Surrogate-model predictions

cubic Laves phase MgCu2(110) on cubic NaBr(100) was studied in ML-estimated r2SCAN+rVV10 (remark: this method failed a lab check: work of separation), where its separation work equals 0.62 J/m^2.

tetragonal Zr3GeO8(001) on cubic Lu2Ti2O7(100) was studied in ML-estimated r2SCAN+rVV10, where its separation work equals 1.89 J/m^2.

Fm-3m Co2MnSi(110) on Pbam Ru5Si3(110) was studied in ML-estimated r2SCAN+rVV10, where its separation work equals 4.45 J/m^2.

Within ML-estimated r2SCAN+rVV10, cubic V3Sb(110) on B2 ThTe(110) is found to have a separation work of 2.97 J/m^2.

Fd-3m LaNi2(100) on Fm-3m ScB12(110) was studied in ML-estimated r2SCAN+rVV10, where its separation work equals 3.76 J/m^2.

monoclinic HgCdO2(100) on orthorhombic RuSb2(101) was studied in ML-estimated r2SCAN+rVV10, where its separation work equals 1.41 J/m^2.

Within ML-estimated r2SCAN+rVV10, cubic RuAl(100) on orthorhombic SrSn(001) is found to have a separation work of 2.82 J/m^2.

Within ML-estimated r2SCAN+rVV10, monoclinic Sr2Ru3O10(10-1) on hexagonal NbN(10-10) is found to have a separation work of 1.59 J/m^2.

Within ML-estimated r2SCAN+rVV10, Fd-3m Co3O4(111) on C2/m Al2O3(100) is found to have a separation work of 0.85 J/m^2.

hexagonal Co(0001) on rhombohedral NaInSe2(10-14) was studied in ML-estimated r2SCAN+rVV10 (remark: this method failed a lab check: work of separation), where its separation work equals 1.41 J/m^2.

Within ML-estimated r2SCAN+rVV10, cubic ScSe(100) on orthorhombic V6Si5(010) is found to have a separation work of 1.99 J/m^2.

Within ML-estimated r2SCAN+rVV10, cubic ThN(100) on face-centered cubic Pd(110) is found to have a separation work of 3.81 J/m^2.